# Properties predicted by machine learning for possibly hypothetical materials

MoTeSe (P$\bar{1}$), Te vacancy (V$_\text{Te}$) by ML-HSE06 (remark: further charges may be stable) -> (0/-1) charge transition level below the CBM 0.36 eV
Ca$_2$NbO$_6$ (P$\bar{1}$) by ML-r²SCAN with spin–orbit coupling -> E$_g$ (r2SCAN+SOC) 2.98 eV
Ca3Mg3Sc6In2Pt2 (Pmmm) by ML-r²SCAN -> average interband ε₂ between 800 and 2500 nm 35.0
CaNbGaGe2 (I4mm) by ML-r²SCAN -> transverse wave speed c$_T$ 2.81 km/s